Estimated by a model fitted to DFT

compound; theory; remark; ideal work of separation [J m-2]
hexagonal MoN(11-20)/trigonal GeO2(10-10) junction; ML-predicted r2SCAN+rVV10; this method failed a lab check: work of separation; 3.3
hexagonal Ru(0001)/cubic ZnSe(110) junction; ML-predicted r2SCAN+rVV10; this method failed a lab check: work of separation; 1.75